Output of a DFT surrogate for real and hypothetical materials:

[ML-r2SCAN] HgZn₂Te₂Se (space group #164): high-frequency dielectric constant ε_∞ (r2SCAN) = 9.1
[ML-r2SCAN] Na₈Sn₇SbTe₈ (space group #187), neutral Na vacancy defect, in the sodium-rich limit: defect formation enthalpy ΔH_f = 1.62 eV
[ML-RPBE] Ti3SbN2 (space group P63/mmc), (10-10) surface: adsorption energy of CH₃ calculated with the RPBE functional = 0.51 eV
[ML-r2SCAN] a-WNiB (atomic ratio W:Ni:B = 51:30:19) (remark: a learned potential made the glass): energy of formation = 0.11 eV/atom
[ML-r2SCAN with HSE06 band edges] Be₅Au/AlN(101̄0) interface (remark: this method failed a lab check): n-type SBH = 2.64 eV
[ML-r2SCAN with hybrid band edges] amorphous Nb2Si2O9 on InGaP2 (remark: a learned potential made the glass; this method failed a lab check): conduction band offset E_c(insulator) − E_c(semiconductor) = 1.16 eV
[ML-r2SCAN+rVV10] 1L-WSe₂ on a Rh(100) electrode: unrelaxed work of separation W_sep = 1.35 J m-2
[ML-r2SCAN+rVV10 with HSE06 band edges] monolayer GaS on Ag(111) (remark: this method failed a lab check): n-type SBH = 0.46 eV
[ML-r2SCAN+rVV10] interface between CoAl(110) and ScB₂(101̄1) (aluminium diboride type) (remark: this method failed a lab check): work of separation W_sep = 3.31 J m-2
[ML-r2SCAN+rVV10 with HSE06 band edges] 1L-WS₂ on a WSi₂(110) electrode (remark: this method failed a lab check): n-type SBH = 0.52 eV
[ML-HSE06] K₅Li₂In₂ReSe₁₀ (space group #6): estimated E_g = 0.95 eV
[ML-r2SCAN+U+rVV10] Cs₂TlTiBr₆ (space group #194): effective mass of a hole (m*_h) = 4.0 m_0
[ML-r2SCAN+rVV10 with HSE06 band edges] P4/nmm LaCuOSe(101) on P-3m1 AgScS2(10-12): valence band offset E_v(film) − E_v(substrate) = 0.43 eV
[ML-r2SCAN] Sn₃Fe₂₆ (space group #160): E_form = 0.07 eV/atom
[ML-r2SCAN] LiY₂O₃ (space group #65): bulk resistivity at room temperature = 30.7 micro-ohm cm
[ML-r2SCAN] V₂Ni₃Ru₃ (space group #215), neutral Ru vacancy defect, in the ruthenium-rich limit: defect formation enthalpy ΔH_f = 2.10 eV
[ML-r2SCAN] AgGa₃ (space group #166): orientation-averaged linear expansion coefficient α(300 K) = 22.6 ×10⁻⁶ K⁻¹
[ML-r2SCAN] a-Al₂O₃ covered by Ni₃Ir (remark: a learned potential made the glass; this method failed a lab check): WF_eff = 4.47 eV
[ML-HSE06] Hf₂PS₁₀ (space group #2), S-site As (remark: further charges may be stable): (0/−) acceptor level above the valence band = 1.41 eV
[ML-r2SCAN+rVV10] La₄Sc₂Zn₃Se₁₂ (space group #1), neutral Se vacancy defect, in the selenium-rich limit: defect formation enthalpy ΔH_f = 3.17 eV
[ML-RPBE] La₂FeAuN(110) surface (space group #123): adsorption energy of CO calculated with the RPBE functional = -1.51 eV
[ML-r2SCAN] Y₃Al₂Si₂(121) surface (space group #71): surface energy per unit area = 1.19 J m-2
[ML-r2SCAN] a-SiO₂ covered by Co₃Zr (remark: a learned potential made the glass; this method failed a lab check): WF_eff = 3.85 eV
[ML-r2SCAN with hybrid band edges] InP with an a-Si₀.₆Hf₀.₄O₂ overlayer (remark: a learned potential made the glass; this method failed a lab check): conduction band offset E_c(insulator) − E_c(semiconductor) = 3.72 eV
[ML-r2SCAN+rVV10 with HSE06 band edges] Sr₃P₂Se₈ (space group #14), Sr-site Tb, in the growth regime where the defect forms most readily (remark: further charges may be stable): energy of defect formation with the Fermi level at the gap centre = 1.17 eV
[ML-r2SCAN] URh₂Al₂₀ (space group #227): E_form = -0.33 eV/atom
[ML-r2SCAN+rVV10] Ho₅Al₂Bi₂(010) surface (space group #64): electron work function = 4.06 eV
[an ML model of a dielectric-dependent hybrid + SOC] Ba₀.₅Sr₀.₅TiO₃/K₀.₅Na₀.₅SbO₃ heterostructure on a (001) SrTiO₃ substrate (remark: this method failed a lab check): conduction band offset E_c(second layer) − E_c(first layer) = -1.78 eV
[ML-r2SCAN] ScAlCo₂O₆(100) surface (space group #9): surface energy per unit area = 1.75 J m-2
[ML-r2SCAN] CaV₂O₆(010) surface (space group #12): surface energy per unit area = 0.59 J m-2
[ML-r2SCAN+U] Co2O(PO4) (space group C2/c): effective mass of electrons = 2.72 m_0
[ML-HSE06] In₂MoH₄₂C₁₂S₁₂N₆ (space group #2), C-site Al (remark: further charges may be stable): (0/−) acceptor level above the valence band = 1.50 eV